{"formula": "Al14Hg8Ge7Te12S21", "sg": "Cm", "xc": "ML-r²SCAN", "frequency of the strongest IR mode [cm-1]": 408}